Machine-learning estimates, not calculations

We ran ML-hybrid DFT (HSE06) on a bismuth–lithium defect pair (Bi_Ge–Li_i) in Ge and found that its binding energy (positive if they attract) (Bi_Ge(+1) + Li_i(+1) + 2 e⁻ → Bi_Ge–Li_i(0)) is 0.06 eV.
We ran ML-estimated hybrid DFT (HSE06) on a beryllium–tin defect pair (Be_Si–Sn_C) in 4H-SiC in No. 186 (remark: shallow levels aren't counted) and found that its transition level below conduction band (0/-1) is 1.53 eV.
When a scandium–copper defect pair (Sc_Si–Cu_i) in alpha-quartz SiO2 in No. 154 is calculated with ML-predicted hybrid DFT (HSE06) (remark: shallow levels aren't counted), the transition level above valence band (+1/0) is 2.48 eV.
We ran ML-predicted hybrid DFT (HSE06) on a titanium–yttrium defect pair (Ti_Mo–Y_Mo) in 2H-MoS2 and found that its binding energy (positive if they attract) (Ti_Mo(-1) + Y_Mo(-1) → Ti_Mo–Y_Mo(-2)) is -0.01 eV.